1. CaGa2O4 [P21]: ML-r²SCAN + spin-orbit coupling valence-band linear Rashba/Dresselhaus spin-splitting coefficient 0.0731 eV Å
2. triclinic C10H10Cl2Cu2Bi2 [P-1, No. 2]: ML-r²SCAN + spin-orbit coupling valence-band linear Rashba/Dresselhaus spin-splitting coefficient 0.0000 eV Å
3. rhombohedral Fr4Rb3KH8 [R-3m, No. 166]: ML-r²SCAN + spin-orbit coupling valence-band linear Rashba/Dresselhaus spin-splitting coefficient 0.0000 eV Å
4. monoclinic Y(TeO3)Cl [P21/m, No. 11]: ML-r²SCAN + spin-orbit coupling valence-band linear Rashba/Dresselhaus spin-splitting coefficient 0.0000 eV Å